{"compound": "Zn2InSn3Ge8Pd2", "space_group": "R3m", "method": "ML-r2SCAN", "plasma frequency [eV]": 3.48}
{"compound": "Ga0.3125In0.6875As/In0.75Al0.25As0.1875P0.8125 interface on GaAs(001)", "method": "ML-HSE06 + SOC", "remark": "this method failed a lab check", "conduction band offset of the second layer with respect to the first layer [eV]": 0.64}
{"compound": "a-HfO2/largely disordered AlY interface", "method": "ML-r2SCAN", "remark": "a learned potential made the glass; this method failed a lab check", "effective work function [eV]": 3.35}
{"compound": "NiAl3Be4Mn3Ta3O23", "space_group": "P-1, No. 2", "method": "ML-r2SCAN+U and HSE06", "electronic contribution to the dielectric constant": 4.83}
{"compound": "GaSb0.8125As0.1875/In0.375Al0.625As0.6875Sb0.3125 interface on GaAs(001)", "method": "ML-HSE06 + SOC", "remark": "this method failed a lab check", "valence band offset of the first layer with respect to the second layer [eV]": 0.65}
{"compound": "BiCuSe2", "space_group": "Pnma", "system": "temperature: 300", "method": "ML-r2SCAN+rVV10", "r2SCAN-BTE orientationally averaged lattice thermal conductivity at room temperature in the isotopically pure limit [W/mK]": 1.60}
{"compound": "V-Pt-Sn compound VPtSn", "space_group": "I4_1/a, No. 88", "system": "for T = 300 K", "method": "ML-r2SCAN", "κ_lat without phonon-isotope scattering [W/mK]": 4.0}
{"compound": "Mg3SSe2", "space_group": "Cc, No. 9", "system": "Se-site vacancy (VSe)", "method": "ML-DD-RSH-CAM", "remark": "further charges may be stable", "acceptor ionization energy (0/-) [eV]": 4.54}
{"compound": "amorphous Ta0.58Si0.42O1.446N0.562", "method": "ML-r2SCAN", "remark": "a learned potential made the glass", "ε_s": 13.1}
{"compound": "Ba-Ca-Mg-Zr compound Ba3Ca4Mg2Zr27", "space_group": "P3m1, No. 156", "method": "ML-r2SCAN", "plasma frequency [eV]": 1.69}
{"compound": "LaZn4 on ZnS(110)", "method": "ML-r2SCAN", "interface energy [J/m²]": -0.30}
{"compound": "amorphous 66.7La2O3–18.5Lu2O3–14.8SiO2 (mol%)", "method": "ML-r2SCAN", "remark": "a learned potential made the glass", "ε_s": 22.5}
{"compound": "titanium niobium molybdenum boride (Ti3Nb2MoB4)", "space_group": "Amm2, No. 38", "method": "ML-r2SCAN", "predicted bandgap [eV]": 0.00}
{"compound": "amorphous P6Se94", "method": "ML-r2SCAN+rVV10", "remark": "a learned potential made the glass", "Young's modulus (Y) [GPa]": 11.7}
{"compound": "strontium calcium copper fluoride (Sr5Ca2Cu4F22)", "space_group": "Fm-3m, No. 225", "method": "ML-r2SCAN", "static dielectric constant": 8.0}
{"compound": "SbN2Se2 (10-1) surface", "space_group": "C2/m, No. 12", "method": "an ML model of the study of adsorption in HSE06 (starting from r2SCAN's structures)", "E_ads(S) from HSE06 [eV]": 0.51}
{"compound": "titanium germanide (TiGe)", "space_group": "Cmcm, No. 63", "method": "ML-r2SCAN", "formation energy from the elements [eV/atom]": -0.59}
{"compound": "film of Pb(111) on Li-ended LiAlO2(101)", "method": "ML-r2SCAN+rVV10 with HSE06 band edges", "φ_Bn [eV]": 2.81}
{"compound": "Tl4NpS4", "space_group": "C2/m", "method": "ML-r2SCAN+rVV10", "predicted bandgap [eV]": 0.85}
{"compound": "ZnMn4P3", "space_group": "P63/mmc", "method": "ML-r2SCAN", "plasma frequency [eV]": 2.21}
{"compound": "GaAs0.5625Sb0.4375/InP on AlAs0.1875P0.8125(001)", "method": "ML-HSE06 + SOC", "remark": "this method failed a lab check", "valence band offset of the first layer with respect to the second layer [eV]": 0.92}
{"compound": "Sc/InP(001)", "method": "ML-r2SCAN", "interface energy [J/m²]": -3.19}
{"compound": "tetragonal ScPO4(110)/tetragonal AgGaS2(110) heterointerface", "method": "ML-r2SCAN+rVV10 with HSE06 band edges", "valence band offset of the film with respect to the substrate [eV]": -3.15}
{"compound": "KTaO3/AgTaO3 interface on YInO3(001)", "method": "an ML model of a dielectric-dependent hybrid + SOC", "remark": "this method failed a lab check", "conduction band offset of the second layer with respect to the first layer [eV]": 0.14}
{"compound": "Mg2Ta3Zn8Si12Ru17", "space_group": "Pm, No. 6", "method": "ML-r2SCAN", "formation energy from the elements [eV/atom]": -0.51}
{"compound": "amorphous Sn64Ni21Zn15 oxide", "method": "ML-r2SCAN+rVV10", "remark": "a learned potential made the glass", "Young's modulus (Y) [GPa]": 122}
{"compound": "wurtz-stannite Cu2MgSiSe4(010)/cubic ZnTe(110) heterointerface", "method": "ML-r2SCAN+rVV10 with HSE06 band edges", "valence band offset of the film with respect to the substrate [eV]": -0.29}
{"compound": "amorphous Ge70Al30 oxide", "method": "ML-r2SCAN+rVV10", "remark": "a learned potential made the glass", "energy of formation [eV/atom]": -2.10}
{"compound": "P-43n Ag3PO4(110) on Pnnm CuSe2(010)", "method": "ML-r2SCAN+rVV10", "remark": "this method failed a lab check", "work of separation [J/m²]": 0.68}
{"compound": "Cr3Si/AlP(001)", "method": "ML-r2SCAN", "interface energy [J/m²]": 1.98}
{"compound": "lutetium zinc vanadium oxide (LuZn2VO6)", "space_group": "P-1, No. 2", "system": "(Lu_Zn + Zn_Lu) defect complex, charge: 0", "method": "ML-r2SCAN", "site-exchange energy for two neighboring atoms [eV]": 1.20}
{"compound": "potassium radium barium oxide (K2Ra2BaO4)", "space_group": "R-3m, No. 166", "method": "ML-r2SCAN", "formation energy from the elements [eV/atom]": -2.13}